Calculated results with some random noise added

Within approximate r2SCAN, the interstitial P atom with charge -1 in HfO2 (monoclinic) is found to have a rate-limiting migration barrier (within the (1 0 0) plane) of 1.77 eV.